Predictions of a model fitted to DFT for known or invented materials.

ML-r2SCAN run on interface between WC and SiGe(110) finished: interface energy E_int = 2.44 J/m²
ML-r2SCAN run on interface between ScCu and InP(001) finished: interface energy E_int = -1.32 J/m²
ML-r2SCAN run on interface between Lu3Si5 and β-Ga2O3(100) finished: interface energy E_int = -4.02 J/m²
ML-r2SCAN run on interface between Nb5Si3 and ZnSe(001) finished: interface energy E_int = 1.06 J/m²